Estimated by a model fitted to DFT

| Compound | Space group | Case | Method | Result |
|---|---|---|---|---|
| 3C-SiC | - | Ge_Si substitutional defect directly beside P substituting for Si | ML-HSE06 | pair binding energy for a Fermi level at mid-gap -0.01 eV |
| ferroelectric orthorhombic HfO2 | - | complex of Sr substituting for Hf and interstitial F | estimated HSE06 | binding energy (positive if they attract) (Sr_Hf(0) + F_i(0) → Sr_Hf–F_i(0)) 1.5 eV |
| bixbyite Y2O3 | - | Al_Y-Sr_Y pair | estimated HSE06 | charge-neutral pair binding energy 0.94 eV |
| beta-Ga2O3 | C2/m | La_Ga-V_O complex | surrogate HSE06 | binding energy for E_F pinned at the host's own trapped hole's level 0.5 eV |
| monoclinic ZrO2 | P21/c | Ga at a site normally held by Zr adjacent to Fe at a site normally held by Zr | surrogate HSE06 | defect-pair binding energy for Fe_Zr(-1) + Ga_Zr(-1) → Fe_Zr–Ga_Zr(-2) -0.06 eV |
| C | Fd-3m | extra, interstitial F atom beside a vacant C site | estimated HSE06 | fixed-charge binding energy for v_C(0) + F_i(-1) → v_C–F_i(-1) 4.2 eV |
| 2H-WS2 | - | Si atom occupying a S site beside F at a S site | ML-HSE06 | binding energy of the complex formed via F_S(+1) + Si_S(0) → F_S–Si_S(+1) 0.31 eV |
| c-Si | - | interstitial Li atom and interstitial Fe on neighbouring sites | ML-HSE06 | binding energy (positive if they attract) (Fe_i(+1) + Li_i(+1) → Fe_i–Li_i(+2)) -0.25 eV |